# Surrogate-model predictions for known or invented materials

We ran ML-DFT-r2SCAN on the neutral point defect V_O in In2PtO4 (P2_1/c) (O-rich growth conditions) and found that its variation of the total magnetic moment is 0.00 μ_B. When In4Cu2Eu3 (C2/m) is calculated with ML-DFT-r2SCAN, the D(E_F) is 0.75 per eV per atom. We ran ML-DFT-r2SCAN on La2Al2Cu4PdS (Cmcm) and found that its plasmonic figure of merit −ε′/ε″ at 633 nm is 0.32. We ran ML-DFT-r2SCAN on Sr2SiRh4Ag3 (P-4m2) and found that its best-axis ρλ is 17.8 ×10⁻¹⁶ Ω m². When SrBaNF (R3m) is calculated with ML-r2SCAN+SOC, the spin-splitting energy ΔE (VB) is 17.55 meV. We ran ML-DFT-r2SCAN on Pd4Sc3Si4 (Immm) and found that its reflectivity (450 nm) is 47.4 %. When Cu2TlO2 (I4_1/amd) is calculated with ML-DFT-r2SCAN, the C33 is 83 GPa. When C6Ag8Cl2N4 (C2/c) is calculated with ML-r2SCAN+rVV10 shifted to the HSE06 gap, the optical birefringence (λ → ∞) is 0.31. We ran ML-r2SCAN+U on VNiCuO4 (Pnma) and found that its energy by which FM order is favored over the best competing order is -5 meV per magnetic atom. When LaTlO2 (R-3m) is calculated with ML-r2SCAN+rVV10 and r2SCAN, the electron polaron effective mass is 1.01 m₀. When RhMn3P4 (C222_1) is calculated with ML-DFT-r2SCAN, the bulk modulus (K) is 114 GPa. We ran ML-DFT-r2SCAN on Al3GaV4La2 (P6_3/mmc) and found that its C33 is 140 GPa. When Pm-3m TbHg(100) on I-42d CuAlS2(101) is calculated with ML-r2SCAN+rVV10 with HSE06 band edges (remark: this method failed a lab check; 4f levels left out), the barrier height Φ_Bp is 1.99 eV. We ran ML-r2SCAN+rVV10 on C7H14ClOSe2Sn (P-1) and found that its C66 is 4.8 GPa. When HgAg2GeS4 (Pna2_1) is calculated with ML-DFT-r2SCAN, the band gap pressure coefficient is 33 meV/GPa. We ran ML-DFT-r2SCAN on Zn3CuNi2Zr3 (P-62m) and found that its reflectivity (550 nm) is 60.6 %. We ran ML-DFT-r2SCAN on Ag2Ca3Ge3 (Cmcm) and found that its ρλ along the worst axis is 43.0 ×10⁻¹⁶ Ω m². We ran ML-DFT-r2SCAN on CaTiAl2Pd7Au5 (P-6m2) and found that its ε_2^inter(3 eV) is 12.7. When GdB3N6 (C2/c) is calculated with ML-DFT-r2SCAN, the phonon free energy at 298 K is 109 meV per atom. We ran ML-DFT-r2SCAN on AlZn2Pt (I4/mmm) and found that its ε_2^inter(0.75 eV) is 8.1. We ran ML-PBE0 on MgNi7Zr8F48 (R-3) and found that its net magnetization is 0.003 μB/atom. When AuTiNi2 (P4/mmm) is calculated with ML-DFT-r2SCAN, the mean-field critical temperature is 58 K. When Nb2WRe5N12 (Cm) is calculated with ML-DFT-r2SCAN, the E_coh is 6.21 eV/atom. We ran ML-r2SCAN+rVV10 shifted to the HSE06 gap on GaGeAsSe (P6_3mc) and found that its index of refraction at 589 nm for light polarized perpendicular to the c-axis is 3.58.